Estimated by a model fitted to DFT

{"compound": "Fm-3m CsH(110) on I-42d CuAlSe2(110)", "method": "surrogate r²SCAN+rVV10", "work of separation [J/m²]": 0.59}
{"compound": "film of Al(100) [Fm-3m] on PdCoO2(01-15) [R-3m]", "method": "surrogate r²SCAN+rVV10", "work of separation [J/m²]": 3.88}
{"compound": "film of PbS(110) [Fm-3m] on SrN6(011) [Fddd]", "method": "surrogate r²SCAN+rVV10", "work of separation [J/m²]": 0.48}
{"compound": "Fd-3m YNi2(100) on I4/mmm Pt2Si(101)", "method": "surrogate r²SCAN+rVV10", "work of separation [J/m²]": 3.21}
{"compound": "P63/mmc Ti3Al(10-10) on Fm-3m Ni(111)", "method": "surrogate r²SCAN+rVV10", "work of separation [J/m²]": 4.71}
{"compound": "film of ZrIr3(100) [Pm-3m] on Rb2S(111) [Fm-3m]", "method": "surrogate r²SCAN+rVV10", "remark": "this method failed a lab check: work of separation", "work of separation [J/m²]": 0.56}
{"compound": "film of FeNi3(111) [Pm-3m] on Cd(0001) [P63/mmc]", "method": "surrogate r²SCAN+rVV10", "work of separation [J/m²]": 2.4}
{"compound": "P4/mmm MnPd(001) on P-3m1 Pr2O3(0001)", "method": "surrogate r²SCAN+rVV10", "remark": "this method failed a lab check: work of separation", "work of separation [J/m²]": 1.65}
{"compound": "film of HfB2(10-11) [P6/mmm] on LaGa2(10-12) [P6/mmm]", "method": "surrogate r²SCAN+rVV10", "work of separation [J/m²]": 2.27}
{"compound": "film of AlAs(110) [F-43m] on CaH2(011) [Pnma]", "method": "surrogate r²SCAN+rVV10", "work of separation [J/m²]": 1.27}
{"compound": "Fm-3m Ni(100) on Fm-3m NaBr(110)", "method": "surrogate r²SCAN+rVV10", "remark": "this method failed a lab check: work of separation", "work of separation [J/m²]": 0.72}
{"compound": "film of PaAs(100) [Fm-3m] on Ba2NF(10-14) [R-3m]", "method": "surrogate r²SCAN+rVV10", "remark": "this method failed a lab check: work of separation", "work of separation [J/m²]": 1.94}
{"compound": "Tl(0001)–Bi2O3(010) interface", "method": "surrogate r²SCAN+rVV10", "remark": "this method failed a lab check: a work of adhesion's change between two substrates", "work of separation [J/m²]": 0.48}
{"compound": "film of BaTiO3(100) [P4mm] on La4Ti3O12(10-14) [R-3]", "method": "surrogate r²SCAN+rVV10", "work of separation [J/m²]": 1.58}
{"compound": "P63/mmc Ti2GaN(0001) on Fm-3m CeO2(110)", "method": "surrogate r²SCAN+rVV10", "remark": "this method failed a lab check: work of separation", "work of separation [J/m²]": 3.41}
{"compound": "Os(0001)–Ti-terminated Ti2SnC(0001) interface", "method": "surrogate r²SCAN+rVV10", "remark": "this method has passed no lab check, and failed one on pairs that react", "work of separation [J/m²]": 5.74}